| Crystal | Symmetry | Functional | Remark | Result |
|---|---|---|---|---|
| In2GaP3 | I-4m2 | ML-r2SCAN | - | ε_inf 10 |
| GaAs/In₀.₃₁₂₅Al₀.₀₆₂₅Ga₀.₆₂₅P heterojunction, (001) orientation, at the in-plane lattice constant of GaAs | - | ML-HSE06 + SOC | this method failed a lab check | valence-band edge of GaAs above that of In₀.₃₁₂₅Al₀.₀₆₂₅Ga₀.₆₂₅P 0.4 eV |